{"compound": "intermetallic Ti2Pd2Ni", "space_group": "Cmcm, No. 63", "method": "ML-r2SCAN", "resistivity times mean free path [×10⁻¹⁶ Ω m²]": 15.2}
{"compound": "wurtz-stannite Ag2CdSnS4", "system": "at 300 K", "method": "ML-r²SCAN+rVV10", "median speed (heat carriers) [km/s]": 1.34}